Surrogate-model predictions

According to ML-estimated r²SCAN+rVV10, LaMg2(111) (Fd-3m) deposited on TiSe2(0001) (P-3m1) has a work of separation W_sep of 2 J m-2.

According to ML-estimated r²SCAN+rVV10, Al(001) on OsB2(110) (ruthenium diboride structure) (remark: this method has passed no lab check, and failed one on pairs that react) has a work of separation W_sep of 2.8 J m-2.

According to ML-estimated r²SCAN+rVV10, NbAs(001) (I41md) deposited on CuBSe2(110) (I-42d) (remark: this method failed a lab check: work of separation) has a work of separation W_sep of 2.5 J m-2.

At the ML-estimated r²SCAN+rVV10 level, HfSi2(010) (Cmcm) deposited on KI(110) (Fm-3m) (remark: this method failed a lab check: work of separation) shows a work of separation W_sep of 0.3 J m-2.

At the ML-estimated r²SCAN+rVV10 level, scheelite-structured SrMoO4(001) covered by In(101) (remark: this method failed a lab check: a work of adhesion's change between two substrates) shows a work of separation W_sep of 0.4 J m-2.

According to ML-estimated r²SCAN+rVV10, LaBi(100) (Fm-3m) deposited on Pd(111) (Fm-3m) has a work of separation W_sep of 2.6 J m-2.

According to ML-estimated r²SCAN+rVV10, Ti3B4(001) (Immm) deposited on MgB4(001) (Pnma) (remark: this method failed a lab check: work of separation) has a work of separation W_sep of 3 J m-2.

According to ML-estimated r²SCAN+rVV10, MoGe2(100) (Pnma) deposited on Ho(0001) (P63/mmc) has a work of separation W_sep of 3.4 J m-2.

According to ML-estimated r²SCAN+rVV10, K(100) (Im-3m) deposited on LaCuO3(01-12) (R-3c) has a work of separation W_sep of 2.8 J m-2.

At the ML-estimated r²SCAN+rVV10 level, Ca-terminated orthorhombic perovskite-structured CaTiO3(010) covered by NiAl(110) (remark: this method failed a lab check: a work of adhesion's change between two substrates) shows a work of separation W_sep of 1 J m-2.

According to ML-estimated r²SCAN+rVV10, Cmcm CaTi2O4(010) on Fm-3m Al(110) has a work of separation W_sep of 1.8 J m-2.

At the ML-estimated r²SCAN+rVV10 level, Fd-3m LaPt2(100) on I4/mcm Ta2Ni(211) shows a work of separation W_sep of 3.7 J m-2.

At the ML-estimated r²SCAN+rVV10 level, HoRh(100) (Pm-3m) deposited on Rb2O(100) (Fm-3m) (remark: this method failed a lab check: work of separation) shows a work of separation W_sep of 0.8 J m-2.

At the ML-estimated r²SCAN+rVV10 level, F-43m GaP(110) on F-43m ScPtSb(110) shows a work of separation W_sep of 1.3 J m-2.

According to ML-estimated r²SCAN+rVV10, CuMnAs(001) (P4/nmm) deposited on LaCu2(0001) (P6/mmm) has a work of separation W_sep of 2.9 J m-2.

According to ML-estimated r²SCAN+rVV10, rutile-structured MgF2(100) covered by Na(110) (remark: this method failed a lab check: a work of adhesion's change between two substrates) has a work of separation W_sep of 0.4 J m-2.

At the ML-estimated r²SCAN+rVV10 level, MgSiAs2(001) (I-42d) deposited on Al2O3(100) (C2/m) shows a work of separation W_sep of 0.6 J m-2.

According to ML-estimated r²SCAN+rVV10, rock salt-structured NaF(001) covered by Sb(0001) (remark: this method failed a lab check: a work of adhesion's change between two substrates) has a work of separation W_sep of 0.2 J m-2.

At the ML-estimated r²SCAN+rVV10 level, Pm-3m NdB6(111) on R-3c CaCO3(0001) (remark: this method failed a lab check: work of separation) shows a work of separation W_sep of 0.7 J m-2.

According to ML-estimated r²SCAN+rVV10, TiO(001) (C2/m) deposited on GaN(110) (F-43m) (remark: this method failed a lab check: work of separation) has a work of separation W_sep of 2.8 J m-2.

According to ML-estimated r²SCAN+rVV10, AlSb(111)B (F-43m) deposited on Al5C3N(0001) (P63/mmc) has a work of separation W_sep of 0.8 J m-2.

At the ML-estimated r²SCAN+rVV10 level, Tc(10-10) (P63/mmc) deposited on Tm(10-10) (P63/mmc) shows a work of separation W_sep of 3.9 J m-2.

At the ML-estimated r²SCAN+rVV10 level, Cmcm ZrSi(010) on Fm-3m Ag(100) shows a work of separation W_sep of 2.2 J m-2.

At the ML-estimated r²SCAN+rVV10 level, Al-terminated 211 MAX-structured V2AlC(0001) covered by Ga(010) (remark: this method has passed no lab check, and failed one on pairs that react) shows a work of separation W_sep of 2.1 J m-2.

According to ML-estimated r²SCAN+rVV10, MgCl2(0001) (P-3m1) deposited on RbLuSe2(0001) (R-3m) has a work of separation W_sep of 0.2 J m-2.

At the ML-estimated r²SCAN+rVV10 level, PtCoO2(0001) (R-3m) deposited on MoO2(101) (P42/mnm) shows a work of separation W_sep of 4 J m-2.

At the ML-estimated r²SCAN+rVV10 level, Co(0001) (P63/mmc) deposited on Lu2Si2O7(110) (C2/m) (remark: this method failed a lab check: work of separation) shows a work of separation W_sep of 1 J m-2.

According to ML-estimated r²SCAN+rVV10, scheelite-structured SrMoO4(001) covered by Ca(111) (remark: this method failed a lab check: a work of adhesion's change between two substrates) has a work of separation W_sep of 1.3 J m-2.

At the ML-estimated r²SCAN+rVV10 level, Zr-terminated aluminium diboride-structured ZrB2(0001) covered by CuPd(110) (remark: this method has passed no lab check, and failed one on pairs that react) shows a work of separation W_sep of 4.6 J m-2.

At the ML-estimated r²SCAN+rVV10 level, rock salt-structured KBr(001) covered by RuAl(110) (remark: this method failed a lab check: a work of adhesion's change between two substrates) shows a work of separation W_sep of 0.5 J m-2.

According to ML-estimated r²SCAN+rVV10, I4/mmm ZrAl3(001) on R3m KBrO3(11-20) (remark: this method failed a lab check: work of separation) has a work of separation W_sep of 5.9 J m-2.

At the ML-estimated r²SCAN+rVV10 level, NiMnSb(110) (F-43m) deposited on AlWO4(20-1) (C2/m) (remark: this method failed a lab check: work of separation) shows a work of separation W_sep of 1.2 J m-2.